These calculated values have been blurred a little, so none is exact.

For the maximum saddle-point energy of jumps in which the solute moves of N migration by the vacancy mechanism in GaAs (F-43m, zinc-blende, on As's site, paired with a vacancy of As, charge -1) (remark: The lowest form's or the saddle's largest moves, in the smaller cell and then in HSE06, add up to over 0.8 Å, so HSE06's value is less sure), approximate DFT (r2SCAN) yields 2.51 eV.
Note that the approximate hybrid DFT (HSE06) maximum saddle-point energy of jumps in which the solute moves for Al-vacancy-assisted migration of Al-site Ca in wurtzite AlN (P6₃mc, net charge -4) (remark: The guest and the vacancy have formal charges of one sign, so they may repel, and be kept together only by the definition) is about 0.6 eV.
When O-vacancy-assisted migration of O-site F in rutile GeO₂ (P4₂/mnm, triply positive) (remark: The guest and the vacancy have formal charges of one sign, so they may repel, and be kept together only by the definition) is treated with approximate DFT (r2SCAN), the maximum saddle-point energy of jumps in which the solute moves is about 1.51 eV.
Modelling Be-vacancy-assisted migration of Be-site Zn in wurtzite BeO (P6₃mc, doubly negative) with approximate hybrid DFT (HSE06), one finds that the maximum saddle-point energy of jumps in which the solute moves is 0.82 eV.
Question: For Zn-vacancy-assisted migration of Zn-site Be in zincblende ZnTe (F4̄3m, doubly negative), what is the maximum saddle-point energy of jumps in which the solute moves in approximate DFT (r2SCAN)? Answer: 1.88 eV.
The table lists the approximate DFT (r2SCAN) maximum saddle-point energy of jumps in which the solute moves for C-vacancy-assisted migration of C-site Sn in diamond-cubic C (Fd3̄m, doubly negative) (remark: r2SCAN's barrier changed by -0.90 eV from the smaller supercell to the larger, so it may not be converged in the cell's size) as 10.0 eV.
Going by approximate DFT (r2SCAN), the maximum saddle-point energy of jumps in which the solute moves for Ta-vacancy-assisted migration of Ta-site Cr in bcc Ta (Im3̄m) should be about 1.15 eV.
If approximate hybrid DFT (HSE06) is used for Ga-vacancy-assisted migration of Ga-site Mg in zincblende GaAs (F4̄3m, net charge -4) (remark: The guest and the vacancy have formal charges of one sign, so they may repel, and be kept together only by the definition; In r2SCAN a form with the empty site further from the guest, or the host further rearranged, lies up to 0.2 eV below the lowest compact form; The r2SCAN search in 216 sites also met a path whose top is at only about 1.8 eV), the resulting maximum saddle-point energy of jumps in which the solute moves is about 0.53 eV.
We report the approximate DFT (r2SCAN) maximum saddle-point energy of jumps in which the solute moves for Nb-vacancy-assisted migration of Nb-site Mo in bcc Nb (Im3̄m) as about 1.0 eV.
System: Ta-vacancy-assisted migration of Ta-site Pd in rocksalt TaC (Fm3̄m) (remark: The lowest form has the vacancy as far from the guest as the definition allows, so they may repel, and be kept together only by the definition); functional: approximate DFT (r2SCAN); maximum saddle-point energy of jumps in which the solute moves: about 0.7 eV.
Property: maximum saddle-point energy of jumps in which the solute moves; system: N-vacancy-assisted migration of N-site As in rocksalt ZrN (Fm3̄m); approximate DFT (r2SCAN) value: 4.0 eV.
In the approximate DFT (r2SCAN) description of Ti-vacancy-assisted migration of Ti-site Ag in C54 TiSi₂ (Fddd), the maximum saddle-point energy of jumps in which the solute moves is about 1.0 eV.
The approximate DFT (r2SCAN) data give the maximum saddle-point energy of jumps in which the solute moves for Mn migration by the vacancy mechanism in TiSi2 (Fddd, C54, on Ti's site, paired with a vacancy of Ti) as 2.55 eV.
For a system consisting of Zn-vacancy-assisted migration of Zn-site Sc in wurtzite ZnO (P6₃mc, singly negative), the approximate DFT (r2SCAN) maximum saddle-point energy of jumps in which the solute moves is about 0.9 eV.
For Y migration by the vacancy mechanism in ZrO2 (P21/c, monoclinic, on Zr's site, paired with a vacancy of Zr, charge -5) (remark: The guest and the vacancy have formal charges of one sign, so they may repel, and be kept together only by the definition), the maximum saddle-point energy of jumps in which the solute moves at the approximate DFT (r2SCAN) level of theory is about 2.35 eV.
The short answer is that the approximate DFT (r2SCAN) maximum saddle-point energy of jumps in which the solute moves for Zn-vacancy-assisted migration of Zn-site Al in wurtzite ZnO (P6₃mc, singly negative) is about 1.7 eV.
Evaluating the maximum saddle-point energy of jumps in which the solute moves for O-vacancy-assisted migration of O-site Cl in zircon-type HfSiO₄ (I4₁/amd, triply positive) with approximate hybrid DFT (HSE06) gives 3.58 eV.
The approximate DFT (r2SCAN) number for the maximum saddle-point energy of jumps in which the solute moves of Zr-vacancy-assisted migration of Zr-site Ta in monoclinic ZrO₂ (P2₁/c, triply negative) is 2.41 eV.
